ML-r2SCAN+rVV10 predicts that amorphous Ag77Ca23 oxynitride with 44% N (remark: a learned potential made the glass) has a Young's modulus of 56 GPa.